Estimates, from a fitted model

For each compound: ML-estimated formation enthalpy [eV atom⁻¹]; ML-estimated Debye temperature [K]; ML-estimated highest phonon frequency [THz]
Ag1 Se3 is -0.01 164 7.41
Ag3 O4 Sb1 is -0.80 213 19.3
SrCe<sub>0.97</sub>Y<sub>0.03</sub>O<sub>2.975</sub> is -3.53 405 17.7
CeSBr is -2.40 231 8.16
F6 Mg1 Sn1 is -3.20 363 18.9
I3 Tl1 is -0.34 92.1 4.60
Mg9 Sb7 Tl1 is -0.43 214 7.42
Br2 Eu1 is -2.38 162 4.38